Estimates for ideal, clean interfaces

| crystal | theory | remark | ideal work of separation [J m⁻²] |
|---|---|---|---|
| Ni$_3$S$_2$(01$\bar{1}$2) covered by YAg(110) | estimated r2SCAN+rVV10 | - | 3.15 |
| Ti$_4$O$_5$(101) covered by MnBi(10$\bar{1}$0) | estimated r2SCAN+rVV10 | - | 1.89 |
| Pm-3m RuAl(100) on Pm-3m LaPd3(100) | estimated r2SCAN+rVV10 | - | 4.7 |
| P4/mmm NbIr(110) on Fm-3m Au(110) | estimated r2SCAN+rVV10 | - | 3.36 |
| NbAu$_2$(10$\bar{1}$0) covered by Ag$_2$F(01$\bar{1}$1) | estimated r2SCAN+rVV10 | - | 3.04 |
| YPt$_2$(100) covered by Bi$_4$Se$_3$(0001) | estimated r2SCAN+rVV10 | - | 1.65 |
| Pnma Cr3C(010) on P63/mmc Ta2AlC(0001) | estimated r2SCAN+rVV10 | - | 6.25 |
| Pbcn V2C(010) on Im-3m Nb(110) | estimated r2SCAN+rVV10 | - | 4.97 |
| Fm-3m InTe(100) on Pm-3m TiIr3(100) | estimated r2SCAN+rVV10 | - | 2.37 |
| Zr-terminated Zr$_2$SnC(0001) with a Sc(0001) overlayer | estimated r2SCAN+rVV10 | this method has passed no lab check, and failed one on pairs that react | 3.03 |
| Cs$_2$HgO$_2$(101) covered by MoSe$_2$(0001) | estimated r2SCAN+rVV10 | - | 0.21 |
| TiW(110) [bcc (110)] covered by Pd$_2$Ge(11$\bar{2}$1) | estimated r2SCAN+rVV10 | - | 3.97 |
| SiO$_2$(101) (I$\bar{4}$2d) covered by Mg(10$\bar{1}$1) | estimated r2SCAN+rVV10 | this method failed a lab check: work of separation | 2.18 |
| TlInSe$_2$(211) covered by TaN(10$\bar{1}$0) (P$\bar{6}$m2) | estimated r2SCAN+rVV10 | this method failed a lab check: work of separation | 0.59 |
| Fm-3m Cu(110) on Fm-3m Li3Sb(100) | estimated r2SCAN+rVV10 | this method failed a lab check: work of separation | 1.67 |
| Fm-3m Al(111) on F-43m BN(111)A | estimated r2SCAN+rVV10 | this method failed a lab check: work of separation | 3.4 |
| Cmcm CrB(111) on C2/m TaSb2(001) | estimated r2SCAN+rVV10 | - | 3.63 |
| Ag$_3$Sn(100) covered by Fe(110) | estimated r2SCAN+rVV10 | - | 2.78 |
| Fm-3m Al(110) on P-3m1 Nd2O3(0001) | estimated r2SCAN+rVV10 | this method failed a lab check: work of separation | 1.12 |
| Pmmn RuB2(110) on Fd-3m LaPt2(100) | estimated r2SCAN+rVV10 | - | 3.15 |
| MnS(100) covered by Ge$_2$Sb$_2$Te$_5$(0001) | estimated r2SCAN+rVV10 | - | 0.4 |
| bcc W(110) covered by Cu$_3$Au(111) | estimated r2SCAN+rVV10 | - | 3.99 |
| Co$_2$MnSi(110) covered by Ta(100) | estimated r2SCAN+rVV10 | - | 4.24 |
| AlP(110) covered by YB$_2$(11$\bar{2}$0) | estimated r2SCAN+rVV10 | this method failed a lab check: work of separation | 2.3 |
| ZnSiO$_3$(100) covered by FeSn(0001) | estimated r2SCAN+rVV10 | this method failed a lab check: work of separation | 1.47 |
| I4/mmm Gd2BiO2(001) on R-3 La4Ti3O12(10-14) | estimated r2SCAN+rVV10 | this method failed a lab check: work of separation | 2.11 |
| Ra(110) covered by FeRh(111) | estimated r2SCAN+rVV10 | - | 2.12 |
| Pm-3m YZn(110) on P4/nmm CuMnAs(100) | estimated r2SCAN+rVV10 | - | 2.3 |
| NdN(100) covered by Pt$_2$B(0001) | estimated r2SCAN+rVV10 | this method failed a lab check: work of separation | 2.31 |
| InGaP$_2$(100) [zincblende (110)] covered by HfH$_2$(112) | estimated r2SCAN+rVV10 | this method failed a lab check: work of separation | 1.78 |
| LaGaO$_3$(100) with a Pt(001) overlayer | estimated r2SCAN+rVV10 | this method failed a lab check: a work of adhesion's change between two substrates | 1.8 |
| Cmcm TiSi2(021) on C2/m NbAs2(001) | estimated r2SCAN+rVV10 | - | 2.61 |